Estimated by a model fitted to DFT

- Ba2ZnO3(001) (C2/c) covered by In(101) (I4/mmm): ML-estimated r²SCAN+rVV10 (remark: this method failed a lab check: work of separation) W_sep 0.9 J m-2
- MoS2(0001) (P6_3/mmc) covered by Cu3VSe4(110) (P-43m): ML-estimated r²SCAN+rVV10 W_sep 0.44 J m-2
- P213 PtAl(100) on Pnma Nb2C(100): ML-estimated r²SCAN+rVV10 W_sep 3.2 J m-2
- V5Si3(110) (I4/mcm) covered by TiGe2(010) (Fddd): ML-estimated r²SCAN+rVV10 W_sep 3.52 J m-2
- Ir(111) (Fm-3m) covered by Ti3Al(10-10) (P6_3/mmc): ML-estimated r²SCAN+rVV10 W_sep 5.72 J m-2
- TaN(11-20) (P-6m2) covered by RuAl(110) (Pm-3m): ML-estimated r²SCAN+rVV10 W_sep 3.98 J m-2
- Tl(0001)/TiAl-terminated antiperovskite-type Ti3AlN(001) stack: ML-estimated r²SCAN+rVV10 (remark: this method has passed no lab check, and failed one on pairs that react) W_sep 1.56 J m-2
- Sr2Sn(100) (Pnma) covered by LaRhO3(110) (Pnma): ML-estimated r²SCAN+rVV10 W_sep 2.44 J m-2